Output of a DFT surrogate for real and hypothetical materials (not calculations).

Task: estimate the ML-DFT-r2SCAN result for Zr2VPN (space group Cmcm).
Answer: shear modulus 114 GPa